Estimates from a network trained on simulations for known or invented materials.

ML-r2SCAN meta-GGA run on NaHfCdCuS4 (space group Cmcm) finished: bandgap pressure coefficient αP = -19 meV/GPa
ML-r2SCAN meta-GGA run on H2 O7 P2 Sr1 (space group C2/c) finished: bandgap pressure coefficient αP = 84 meV/GPa
ML-r2SCAN+U run on Al3 F9 Sc1 (space group P2_1/m) finished: bandgap pressure coefficient αP = 7 meV/GPa
ML-r2SCAN+U run on Au1 Ba2 La1 O5 (space group P2_1/c) finished: bandgap pressure coefficient αP = 19 meV/GPa
ML-r2SCAN meta-GGA run on BaTcO3 (space group Pnma) finished: bandgap pressure coefficient αP = -7 meV/GPa
ML-r2SCAN meta-GGA run on BaMnCuTeS10 (space group Amm2) finished: bandgap pressure coefficient αP = -31 meV/GPa
ML-r2SCAN meta-GGA run on Ca2 O6 Sr1 Te1 (space group P2_1/c) finished: bandgap pressure coefficient αP = 62 meV/GPa
ML-r2SCAN meta-GGA run on KMnCoBiS4 (space group P212121) finished: bandgap pressure coefficient αP = -38 meV/GPa